To the reader: each result here is what a machine-learned model estimates the named functional would give, not a calculation or measurement. Some random noise has been added.

The ML-HSE06 value of the pair binding energy for a pair of adjacent defects in Si comprising the In-on-Si substitution and one Mg atom in place of a host Si atom (remark: all defects neutral) is 0.9 eV.
Entry for the nearest-neighbour configuration of a single Ru atom replacing Ge and an extra Au atom between lattice sites in Ge (Fd-3m): ML-HSE06 neutral binding energy (referenced to the two isolated neutral defects, positive if pairing is favoured) = 1.2 eV.
The predicted pair binding energy for the 1NN complex of one Cr atom in place of a host Sn atom with an interstitial Sc atom in SnO2 (P42/mnm) (remark: all defects neutral), using ML-HSE06, is 2.7 eV.
As for a pair of adjacent defects in quartz-type GeO2 comprising the B interstitial and Zr on the Ge sublattice (remark: all defects neutral), the defect-pair binding energy with ML-HSE06 comes out at 2.29 eV.
Property: interstitial detachment energy (cost of moving the added interstitial far from the cluster, all species neutral); system: a single Ag interstitial added to the InV complex in Si (Fd-3m); ML-HSE06 value: 3.6 eV.
For a system consisting of C at an interstitial site at the buried interface of Ag-covered Ge(111) (remark: an idealized interface), the ML-r2SCAN segregation energy (negative when the best interface site is more stable than a site inside the semiconductor) is -0.6 eV.
Q: What is the ML-r2SCAN interface segregation energy for Fe at an interstitial site at the interface of Mo3Si on Ge(111) (remark: an idealized interface)? A: -3.52 eV.
The interfacial work of separation obtained with ML-r2SCAN+rVV10 for In(101) on WSi2(001) (molybdenum disilicide structure) with 3.6e14 Cl atoms per square centimetre between them (remark: this method has passed no lab check, and failed one on pairs that react) is 1.1 J/m².
What does ML-r2SCAN give for the interface segregation energy (referenced to the dopant inside the semiconductor, negative if the best interface site attracts it) of Be substituting for Si where WGe2 meets Si(111) (remark: an idealized interface)? about -2.0 eV.
For the Zr interstitial at the SiGe(001) face beneath a layer of Y2Au (remark: an idealized interface), we find the ML-r2SCAN segregation energy per atom (most stable interface position minus a position inside the semiconductor) to be -1.8 eV.
Modelling a layer of La(111) on a substrate of Al-ended Ti3AlC2(0001) (312 MAX structure) with 6.6 F atoms per square nanometre sandwiched between them (remark: this method has passed no lab check, and failed one on pairs that react) with ML-r2SCAN+rVV10, one finds that the work of separation after relaxation is about 1.66 J/m².
The binding energy (cost of moving the two defects far apart, all species neutral) that ML-HSE06 assigns to Si (Fd-3m) with Sc on the Si sublattice sitting right next to the Ru_i defect is 2.20 eV.
The value we adopt for the ML-r2SCAN dopant segregation energy of a single Fe interstitial at the boundary between Si(111) and a film of PdGa (relaxed from COD 8103055) (remark: an idealized interface) is -2.0 eV.
